- La4C3 (I-43d): ML-r2SCAN+rVV10 CBM effective mass 0.4 m_e
- Tl2SnPuCl8 (P2/m): ML-r2SCAN+rVV10 CBM effective mass 18 m_e
- BaGeSnS4 (P21/m): ML-r2SCAN+rVV10 CBM effective mass 0.7 m_e
- Li2HgS2 (C2/m): ML-DFT-r2SCAN CBM effective mass 0.6 m_e
- BaAu2SnS4 (I222): ML-r2SCAN+rVV10 CBM effective mass 0.4 m_e
- C16H24Br2N8 (P-1): ML-r2SCAN+rVV10 CBM effective mass 6 m_e
- Mg3N2 (magnesium nitride) (C2/m): ML-DFT-r2SCAN CBM effective mass 0.23 m_e
- NaGaTeSe (I212121): ML-r2SCAN+rVV10 CBM effective mass 0.3 m_e